Neural-network predictions for real and hypothetical materials (not calculations).

- AuAgSeS₄ in I4/mmm: ML-r2SCAN ab-plane hole mass 0.77 m_0
- C₁₈H₃₆B₂₀Cu₂ in P1: ML-r²SCAN+rVV10 shifted to the HSE06 gap estimated absorption edge offset above E_g 0.110 eV
- AlSb₀.₂₅As₀.₇₅/In₀.₆₈₇₅Al₀.₁₈₇₅Ga₀.₁₂₅P interface on InP(001): ML-HSE06+SOC estimated band gap of the first layer 1.50 eV
- Ti₂S₃ in R-3: ML-r2SCAN ρ 3.63 g/cm3
- Fe₂GaCrO₆ in Cm: ML-r²SCAN+U+rVV10 ρ 5.13 g/cm3
- ScBr3 in P63/mmc: ML-r²SCAN+rVV10 mean atomic volume 31.8 A^3/atom
- C₁₃H₁₂F₄Te₂ in P2₁/m: ML-r²SCAN+SOC linear spin-splitting coefficient of the conduction band 0.0000 eV Å
- TaCrFe₂Se₈ in Pmm2: ML-r²SCAN+rVV10 energy of cohesion 4.16 eV per atom
- InPtPO in P4/nmm: ML-r2SCAN square root of the mean-square Fermi velocity 6.65 ×10⁵ m/s
- Sc₅Ni₄Cu in P4/mmm: ML-r2SCAN imaginary part of the interband dielectric function at 1.5 eV 6.8
- CsSrF₃ in Pca2₁: ML-r2SCAN largest gap in the phonon spectrum 44 1/cm
- Y2MgAl4Ge2Se4S8 in Cm: ML-r²SCAN+rVV10 shifted to the HSE06 gap ideal PCE at 0.5 μm absorber thickness (direct transitions only) 8.1 %
- Ba₄Ag₂B in I4/mmm: ML-r2SCAN bulk modulus under hydrostatic loading 20 GPa
- Th₂Au₃Ga in P6₃/mmc: ML-r2SCAN Fermi-level density of states g(E_F) in the presence of SOC 0.568 per eV per atom
- K₂Cu₃Ge₅O₁₄ in P-1: ML-r2SCAN longitudinal wave speed c_L 4.80 km s⁻¹
- Zr2ZnTi in P4/mmm: ML-r2SCAN Debye temperature 318 K
- Sc₃Ir₇Si₄ in C2/m: ML-r2SCAN average interband contribution to Im(ε) in the 800–2500 nm range 30.5
- Tl₂YBiS₄ in P2/m: ML-r²SCAN+rVV10 vibrational energy at 0 K 24.8 meV per atom
- As₂O₃ in P-1: ML-r²SCAN+U largest gap in the phonon spectrum 63 1/cm
- RaNi₂(NbO₄)₂ in R-3: ML-r²SCAN+U estimated smallest direct band-gap energy E_g,dir 4.04 eV
- SrHfNiPt in F-43m: ML-r2SCAN imaginary part of the interband dielectric function at 2 eV 12.8
- Y₂CoGa₄Ge₂ in C2/m: ML-r2SCAN net spin moment 0.000 μB per atom
- GeSbSe in P2221: ML-r2SCAN longitudinal wave speed c_L 2.72 km s⁻¹
- La₆VSc₅ in Immm: ML-r2SCAN ρ_0 × λ 26.7 ×10⁻¹⁶ Ω m²